These calculated values have been blurred a little, so none is exact

compound; symmetry; case; functional; remark; result
β-Si3N4; -; vacancy of Si next to interstitial O; approximate HSE06; "v_Si–O_i(+2) can rearrange into a lower defect; v_Si–O_i(0) can rearrange into a lower defect; v_Si–O_i can rearrange into a lower defect"; distance of the +2/0 level below the conduction band 4.9 eV
diamond (C); -; N_C substitutional defect and the Si-on-C substitution side by side; approximate HSE06; -; pair binding energy at total charge +1 1.38 eV
MoS2; -; +1 state of diffusing Fe interstitials, bulk 2H, unpaired electrons: 3; approximate r2SCAN; -; migration barrier (within the (0 0 1) plane) 0.66 eV
wurtzite GaN; P63mc; In at a site normally held by Ga in the first coordination shell of the C_Ga substitutional defect; approximate HSE06; -; +1/0 level relative to the VBM 3.33 eV
α-Al2O3; -; vacancy of Al next to interstitial H; approximate HSE06; "the host may rearrange around v_Al–H_i(+2); the host may rearrange around v_Al–H_i(+1)"; transition level for +2/+1 relative to the VBM 1.08 eV
monoclinic HfO2; -; tin atom occupying a hafnium site beside barium replacing a hafnium atom; approximate HSE06; -; Fermi-level-dependent binding energy at mid-gap 0.47 eV
c-Si; -; V_Si-V_Si complex; approximate HSE06; -; 0/-1 level relative to the VBM 0.8 eV
bixbyite In2O3; -; substitutional F on the O sublattice paired with Sn replacing an In atom; approximate HSE06; -; neutral-state association energy -1.01 eV